Predictions of a model fitted to DFT for real and hypothetical materials (not first-principles results).

When a neutral S vacancy in CuCoS2 [Pmna] (S-rich) is calculated with ML-r²SCAN, the formation energy is 2.62 eV.
When delta1-LiZnPO4 is calculated with ML-r²SCAN, the shear modulus is 32.9 GPa.
When a Cl-on-Se substitution in RbAgSe4 [P212121] is calculated with ML-HSE (remark: further charges may be stable), the transition level above valence band (+1/0) is 0.62 eV.
When CsScS2 [C2/c] is calculated with ML-r²SCAN, the hole mass is 2.19 m_e.
When a neutral Au vacancy in Sr3Au8Sn3 [Pnnm] (Au-rich) is calculated with ML-r²SCAN, the formation energy is 0.50 eV.
When Zr2Pt2InSb(101) surface [I-42d] (from the bulk band edges) is calculated with ML-r²SCAN, the ionization energy is 4.37 eV.
We ran ML-r²SCAN on YInSb2S5 [Cmc21] and found that its electron effective mass is 0.43 electron masses.
When Li2ZrSnIr2S8 [P3] (at 300 K) is calculated with ML-r²SCAN, the isotopically pure lattice thermal conductivity is 5.7 W/(m K).
We ran ML-r²SCAN on Li2EuGeO4 [I-42m] and found that its electron effective mass is 0.47 electron masses.
When Tl3SbS4 [P-1] is calculated with ML-r²SCAN+rVV10, the bulk modulus is 22.0 GPa.
We ran ML-r²SCAN+rVV10 on monolayer SnS2 on Zr(10-10) and found that its unrelaxed work of separation is 8.98 J/m².
We ran ML-HSE on ordered Cs0.8K0.2I [I4/mmm] and found that its estimated band gap is 4.80 eV.